Properties predicted by machine learning for real and hypothetical materials (not first-principles results).

We ran ML-r2SCAN+rVV10 with HSE06 band edges on the B2 NdHg(100)/trigonal CaMg2Sb2(0001) contact (remark: this method failed a lab check; 4f levels left out) and found that its electron Schottky barrier is 0.23 eV.
We ran ML-DFT (r2SCAN) on NdRu2O4 (space group Pnma) (remark: 4f levels left out) and found that its predicted E_gap is 0.00 eV.
When Ba2Pt4GeAs3 (space group P-4m2) is calculated with ML-DFT (r2SCAN), the predicted E_gap is 0.00 eV.
When GaAs0.875P0.125/GaAs0.5625P0.4375 on Ge(110) is calculated with ML-HSE06 + SOC (remark: this method failed a lab check), the valence band offset (GaAs0.875P0.125 relative to GaAs0.5625P0.4375) is 0.10 eV.
We ran ML-r2SCAN+U on the (010) face of Mg2NiWO6 (space group P2_1/c) (from the bulk band edges) and found that its IP is 7.09 eV.
When Se vacancy in AlSe (space group R3m) (in the growth that favours it most) is calculated with ML-r2SCAN+rVV10 with HSE06 band edges (remark: further charges may be stable), the formation energy with the Fermi level at midgap is 1.99 eV.
We ran ML-hybrid DFT (HSE06) on non-crystalline Si21.1Y18O44.5N16.5 (remark: a learned potential made the glass) and found that its predicted bandgap energy with band tails included is 4.50 eV.
When a neutral Nb vacancy in Nb2NiAl3 (space group R-3m) (Nb-rich) is calculated with ML-DFT (r2SCAN), the defect formation energy is 3.26 eV.
When the (001) surface of Li2S3 (space group Pmmn) is calculated with an ML model of the study of adsorption in HSE06+D4 (starting from r2SCAN's structures), the HSE06+D4 adsorption energy of sulfur is 0.60 eV.
When YHf2Sc8Ni10 (space group I4mm) is calculated with ML-DFT (r2SCAN), the shear modulus is 47.3 GPa.
When scheelite-type CaZnF4(001) on top of orthorhombic Rh2O3(100) is calculated with ML-r2SCAN+rVV10 (remark: this method failed a lab check), the work of separation is 1.57 J m-2.
When Y and Ti on each other's sites in YTi2Pt2 (space group I4/mmm) (charge: 0) is calculated with ML-DFT (r2SCAN), the formation energy of a close antisite pair is 1.77 eV.
We ran ML-DFT (r2SCAN) on a dilute Ba solute in fcc copper and found that its solution energy relative to the elemental solute is 4.31 eV.
When GePt31Se24S8 (space group Imm2) is calculated with ML-r2SCAN+rVV10, without spin-orbit coupling, over all directions, the electron effective mass is 0.65 mₑ.
We ran ML-DFT (r2SCAN) on La3Sc21CoBi4Ru7 (space group I4/m) and found that its plasma frequency ωp is 1.56 eV.
When the (110) face of Dy3CuS (space group C2/c) is calculated with ML-r2SCAN+rVV10, the work function Φ is 3.07 eV.
We ran ML-r2SCAN and r2SCAN+rVV10 on Sr3Pb2S5 (space group P-3) and found that its optical dielectric constant is 6.37.
We ran ML-hybrid DFT (HSE06) on PrSm2Tl6Br3O12 (space group C2/c) and found that its optical dielectric constant is 4.84.
When Cl on O's site in BaYAgO3 (space group Cccm) is calculated with ML-r2SCAN with HSE06 band edges (remark: further charges may be stable), the (0/+1) donor level above the valence band is 2.93 eV.
When the orthorhombic BeSiN2(010)/cubic antiperovskite Ca3PN(110) heterointerface is calculated with ML-r2SCAN+rVV10 with HSE06 band edges, the valence band offset (BeSiN2 relative to Ca3PN) is -3.24 eV.
We ran ML-hybrid DFT (HSE06) on Al_Zn in ordered Cd0.2Zn0.8Se (space group R3m) (remark: further charges may be stable) and found that its (0/+1) donor level above the valence band is 1.93 eV.
We ran ML-hybrid DFT (HSE06) on YFeSi2O7 (space group I2_12_12_1) and found that its optical dielectric constant is 3.39.
When the β-(In0.25Ga0.75)2O3–β-(Al0.75Ga0.25)2O3 heterointerface, pseudomorphic on β-Ga2O3(010) is calculated with an ML model of a dielectric-dependent hybrid + SOC (remark: this method failed a lab check), the valence band offset (β-In0.5Ga1.5O3 relative to β-Al1.5Ga0.5O3) is 0.17 eV.
We ran ML-r2SCAN+rVV10 on Bi4O9Br4 (space group Pnma) and found that its electron effective mass is 1.77 mₑ.
We ran ML-hybrid DFT (HSE06) on interstitial Sr in Sr2TiO4 (space group Cmce) (remark: further charges may be stable) and found that its (0/+1) donor level above the valence band is 3.78 eV.
When W2Si3O12 (space group P1) is calculated with ML-DFT (r2SCAN), the electron effective mass is 3.4 mₑ.
We ran ML-hybrid DFT (HSE06) on Co3Mo(PO4)4 (space group P2_1/c) and found that its predicted E_gap is 1.60 eV.
We ran ML-r2SCAN+U+rVV10 on Cs2MoI2Cl4 (space group I4/mmm) and found that its effective hole mass is 2.42 mₑ.
When Fm-3m LiBr(100) on I4/mcm RbN3(001) is calculated with ML-r2SCAN+rVV10 with HSE06 band edges, the valence band offset (LiBr relative to RbN3) is -0.03 eV.
When antifluorite K2Te(110) on top of monoclinic Al2O3(100), fit 2 is calculated with ML-r2SCAN+rVV10 (remark: this method failed a lab check), the work of separation is 0.34 J m-2.
We ran ML-r2SCAN+rVV10 with HSE06 band edges on Cu(001) on CaF2(111) (fluorite structure) and found that its electron Schottky barrier is 3.70 eV.
When an AuSb2/GaAs(001) Schottky contact is calculated with ML-r2SCAN with HSE06 band edges (remark: this method failed a lab check), the electron Schottky barrier is 0.77 eV.